Estimates only: a machine-learned model predicted what each named method would give, and no value below is a calculation or measurement. Some random noise has been added.

Using surrogate DFT-r2SCAN, we find that the relaxed adhesion energy (work per area to split the interface, minimized over which surface keeps the impurity) for Cu$_3$Au(111)/Co2Si-type Ni$_2$Si(101) with 4.2e14 boron atoms per square centimetre between film and substrate (remark: not checked against measurements) is 2.5 J/m².
Going by surrogate DFT-HSE06, the Eb for neutral pair from neutral constituents (energy released on pairing) for Bi on B's site next to Si on N's site in BN (F-43m) should be about 4.42 eV.
When an interface between ZrC and Si(111) containing a substitutional indium atom (remark: an idealized interface) is treated with surrogate DFT-r2SCAN, the segregation energy (final minus initial energy as the dopant leaves the semiconductor interior for the best interface site) is -1.3 eV.
Result for the interface between Cd(0001) and B-terminated aluminium diboride-type NbB$_2$(0001) containing 0.43 ML of sulfur (remark: this method has passed no lab check, and failed one on pairs that react), surrogate r²SCAN+rVV10 level, relaxed separation work (lower of the values for leaving the impurity on the film or on the substrate): about 0.96 J/m².
For a system consisting of Al$_3$Sc(111)/B-terminated aluminium diboride-type VB$_2$(0001) with 11.2 atoms/nm² of silicon between film and substrate (remark: this method has passed no lab check, and failed one on pairs that react), the surrogate r²SCAN+rVV10 relaxed adhesion energy (work per area to split the interface, minimized over which surface keeps the impurity) is 1.8 J/m².
Next is Ag(111)/rock salt-type VN(001) with magnesium impurities at 4.8e14 cm⁻² between film and substrate (remark: not checked against measurements), where surrogate DFT-r2SCAN puts the relaxed separation energy per unit area at 1.0 J/m².
Going by surrogate r²SCAN+rVV10, the relaxed interfacial work of separation for the Zn(0001)/CrB-type TaB(111) stack with 0.14 ML of sulfur between the layers (remark: this method has passed no lab check, and failed one on pairs that react) should be 1.8 J/m².
We report the surrogate DFT-r2SCAN dopant segregation energy (positive if the dopant prefers the semiconductor interior to every interface site) for a single aluminum interstitial at the plane of contact between La (fcc) and SiGe(001) (remark: an idealized interface) as about -2.9 eV.
The surrogate DFT-r2SCAN value of the work of separation after relaxation for the Ag(111)/Zr-terminated orthorhombic perovskite-type CaZrO$_3$(010) interface with 0.23 ML of carbon (remark: not checked against measurements) is 0.8 J/m².
